Crystal	Symmetry	Theory	ΔH_f [eV per atom]
C10H22N4S2	P2_1/c, No. 14	ML-r2SCAN+rVV10	-0.13
B3S7	P-1	ML-r2SCAN+rVV10	-0.35
La4FeH10C4N6O6	P-1, No. 2	ML-r2SCAN+U	-1.32
Mn2Zn5Ga2As3Ir5	Cm, No. 8	ML-r2SCAN meta-GGA	-0.30
Ta4CuNiO12	Pmm2, No. 25	ML-HSE06 hybrid DFT	-2.54
Mg3Ti3Si6WN16	P-1, No. 2	ML-PBE0	-1.17
Ta6Si3B17W4	Cmcm, No. 63	ML-DFT (PBEsol)	-0.56
BaBiVO5	Pbca, No. 61	ML-r2SCAN+U	-2.49